Machine-learning estimates, not calculations

LiTaO3 [R3c], N interstitial with charge -1, rhombohedral / surrogate HSE06 / rate-limiting migration barrier 1.07 eV
GaSb [F-43m], S on interstitial sites in the 0 charge state, zinc-blende / ML-estimated r2SCAN / migration barrier 0.82 eV
SnO [P4/nmm], migration of interstitial chromium, tetragonal, charge +1 / estimated HSE06 / migration enthalpy 0.76 eV
AlAs, interstitial Co with charge +1, zinc-blende / estimated r2SCAN / migration energy 0.63 eV
Y2O3 [Ia-3], P migration by the interstitial mechanism, bixbyite, charge +5 / surrogate r2SCAN / energy barrier for diffusion (excluding formation) 2.74 eV
CdTe, Re atom at an interstitial site with charge -1, zinc-blende / ML-predicted r2SCAN / long-range migration barrier 0.87 eV
TiO2 [I41/amd], +1 state of vacancy-mediated F_O (V_O partner), anatase / ML-HSE06 / migration barrier 2.44 eV
Al2O3 [C2/m], iron migration by the interstitial mechanism, θ-phase, charge 0 / ML-estimated r2SCAN / migration enthalpy 0.15 eV